Estimates for ideal, clean interfaces

Within ML-predicted r2SCAN+rVV10, P6422 TaSi2(0001) on Fm-3m Co2MnAl(111) is found to have a work of separation of 4.71 J/m². Pm-3m NbRh3(111) with a P4/mmm NbRu(110) overlayer was studied in ML-predicted r2SCAN+rVV10, where its work of separation equals 5.11 J/m².